Surrogate-model predictions

alpha-Al2O3 in R-3c, B on Al's site next to Li on Al's site | surrogate HSE06 hybrid DFT | Eb (positive if bound) for (B_Al-Li_Al) (q = +2) formed from B_Al (q = +1) + Li_Al (q = +1) 0.76 eV
monoclinic hafnium oxide, Sc_Hf-Ta_Hf pair | ML-estimated HSE06 hybrid DFT (remark: shallow levels aren't counted) | ε(-/2-) − Ev 5.39 eV